Approximate values from a learned model (not simulated directly).

* cubic Mg2Ge(111)/tetragonal HgCdO2(100) [zincblende (110)] stack: ML-r2SCAN+rVV10 (remark: this method failed a lab check) work of separation 2.00 J m⁻²
* Sr3In6Sb2P4 (P2/m): ML-r2SCAN+rVV10 mh 0.34 mₑ
* Sr2ZnInSiS6 (C2/m), at 300 K: ML-r²SCAN κL (isotopically pure) 1.00 W/m·K
* SbSnTiZr (P-3m1, No. 164): ML-r²SCAN ħω_p 2.78 eV